These calculated values have been blurred a little, so none is exact

Migration of the antimony interstitial in zinc-blende CdTe (3+ charge state) was studied in approximate r2SCAN, where its migration barrier (in all three dimensions) equals 1.12 eV.

Migration of the chlorine interstitial in zircon-type HfSiO₄ (1- charge state) was studied in approximate r2SCAN (remark: In r2SCAN a form with the displaced host atom further from the guest, or the host further rearranged, lies up to 0.6 eV below the lowest compact form), where its migration barrier (along [0 0 1]) equals 0.17 eV.

Within approximate r2SCAN, Mg migration by the interstitial mechanism in Sc2O3 (Ia-3) (bixbyite, charge +2) (remark: 1 of the search's elastic bands or relaxations gave no result, which could hide a lower path) is found to have a migration barrier (in all three dimensions) of 1.32 eV.

Within approximate HSE06, N on O's site next to interstitial F in alpha-quartz SiO2 (P3221) (remark: N_O–F_i can rearrange into a lower defect) is found to have a transition level above valence band (+1/0) of 1.68 eV.

Within approximate HSE06, a hafnium–gallium defect pair (Hf_{Al}–Ga_{Al}) in θ-Al₂O₃ is found to have a binding energy (positive if they attract) (between neutral defects) of 0.2 eV.

Within approximate HSE06, C on O's site next to Sr on Hf's site in HfO2 (Pca21) is found to have a binding energy (positive if they attract) (C_O(0) + Sr_Hf(-2) → C_O–Sr_Hf(-2)) of 0.8 eV.

A niobium–nitrogen defect pair (Nb_{Zr}–N_{O}) in monoclinic ZrO₂ (P2₁/c, no. 14) was studied in approximate HSE06 (remark: N_O–Nb_Zr(+6) may not be converged), where its binding energy (positive if they attract) (N_O(+5) + Nb_Zr(+1) → N_O–Nb_Zr(+6)) equals -0.17 eV.

Within approximate HSE06, a vacancy–carbon defect pair (V_{N}–C_{Ga}) in wurtzite GaN (P6₃mc, no. 186) (remark: C_Ga–v_N can rearrange into a lower defect) is found to have a transition level above valence band (+1/0) of 3.31 eV.

A vacancy of Mg next to interstitial H in MgO (Fm-3m) was studied in approximate HSE06, where its binding energy (positive if they attract) (Fermi level at mid-gap) equals 2.66 eV.

A tungsten–hafnium defect pair (W_{In}–Hf_{In}) in ZnGaInO₄ (P2/m, no. 10) (alloy in an ordered configuration) was studied in approximate HSE06, where its binding energy (positive if they attract) (Hf_In(+1) + W_In(+1) → Hf_In–W_In(+2)) equals -0.41 eV.

Within approximate r2SCAN, migration of the arsenic interstitial in α-quartz GeO₂ (1- charge state) is found to have a migration barrier (at least along [0 0 1]) of 1.62 eV.

A boron–aluminum defect pair (B_{C}–Al_{C}) in cubic diamond (C) was studied in approximate HSE06, where its binding energy (positive if they attract) (between neutral defects) equals 2.22 eV.

Within approximate HSE06, an oxygen–oxygen defect pair (O_{S}–O_{S}) in 2H-WS₂ is found to have a binding energy (positive if they attract) (Fermi level at the conduction band's bottom) of 0.35 eV.

Within approximate HSE06, a vacancy–nitrogen defect pair (V_{Al}–N_{O}) in rhombohedral AlLaO₃ (R3̄c, no. 167) (remark: the host may rearrange around N_O–v_Al(+4)) is found to have a transition level below conduction band (+4/+2) of 3.88 eV.

Cr migration by the interstitial mechanism in YF3 (Pnma) (orthorhombic, charge 0, unpaired electrons: 4) was studied in approximate r2SCAN, where its migration barrier (along [0 1 0]) equals 0.33 eV.

A nitrogen vacancy (V_{N}) in beta-Si₃N₄ (P6₃/m, no. 176) was studied in approximate HSE06, where its transition level above valence band (-1/-2) equals 4.68 eV.